Output of a DFT surrogate for known or invented materials:

ML-r2SCAN+rVV10 and r2SCAN gives Sn₃GeO₂F₄ [Cmcm, no. 63] a strongest infrared line of 407 cm-1.
ML-r2SCAN and HSE06 gives K2Sr2Si2O7 [P-31m] a strongest infrared line of 938 cm-1.
ML-r2SCAN predicts that TbKSb₂O₆ [Cm, no. 8] has a strongest infrared line of 460 cm-1.
ML-r2SCAN+U and HSE06 gives MnLi₆O₄ [P6₃mc, no. 186] a strongest infrared line of 432 cm-1.